Estimated by a model fitted to DFT

α-Al2O3, interstitial cobalt beside a C_i interstitial by ML-HSE06 -> binding energy when E_F lies at the conduction band's bottom 1.01 eV
HfO2, substitutional Be on the Hf sublattice diffusing with a Hf vacancy in charge state -6, monoclinic by ML-estimated r2SCAN -> migration enthalpy 1.88 eV
Cu2O, Au(i)^+1, cuprite by ML-predicted HSE06 -> long-range migration barrier 0.6 eV
zinc-blende GaAs, Li_i interstitial beside Si on the As site by surrogate HSE06 -> binding energy of the neutral pair 1.72 eV
AlN, N-site S with an adjacent N vacancy in the 0 charge state, wurtzite by estimated HSE06 -> kinetic barrier to long-range diffusion 5.23 eV
4H-silicon carbide, beryllium at an interstitial site complexed with vanadium incorporated on the silicon sublattice by ML-DFT-HSE06 -> binding energy (positive if they attract) (vanadium_Si(+1) + Be_i(+2) → vanadium_Si–Be_i(+3)) -0.16 eV
bixbyite In2O3, nearest-neighbor pair of carbon in place of one oxygen atom and an As_In substitution by ML-estimated HSE06 -> binding energy with pair and constituents neutral 2.6 eV
beta-Si3N4 (space group P63/m), Te on N's site next to interstitial vanadium (V, which isn't a vacancy) by ML-estimated DFT-HSE06 (remark: shallow levels aren't counted) -> transition level above valence band (+3/+2) 1.55 eV
Si (space group Fd-3m), N_Si–V_Si pair with charge -2, diamond-cubic by estimated r2SCAN -> migration barrier 2.7 eV
wurtzite GaN, Ga_i defect immediately neighbouring one Cu atom in an interstitial position by surrogate HSE06 (remark: shallow levels aren't counted) -> thermodynamic charge transition level (+2/0) from the valence band 2.7 eV
zincblende Si$_{0.5}$Ge$_{0.5}$, Sn incorporated on the Ge sublattice next to vanadium incorporated on the Ge sublattice, compositionally ordered alloy by surrogate HSE06 (remark: shallow levels aren't counted) -> E(+1/-1) - E$_{VBM}$ 0.53 eV
α-quartz SiO2, C atom at an interstitial site, q = +4 by ML-predicted HSE06 -> diffusion barrier 1.5 eV
zinc-blende GaP, Na substituting for Ga and substitutional Zn on the Ga site on neighbouring sites by ML-predicted HSE06 -> binding energy (positive if they attract) (Fermi level at the valence band's top) 0.43 eV
rutile GeO2, complex of gallium substituting for germanium and a gallium atom occupying a germanium site by ML-predicted HSE06 -> Fermi-level-dependent binding energy at mid-gap -0.44 eV
hafnon, HfSiO4, sodium interstitial beside iron on the hafnium site by ML-HSE06 (remark: shallow levels aren't counted) -> position of the 0/-1 level above the VBM 3.64 eV
rhombohedral LaAlO3, substitutional Mg on the La site next to Be occupying one Al site by ML-predicted HSE06 (remark: shallow levels aren't counted) -> +2/+1 ionization level above the VBM 0.21 eV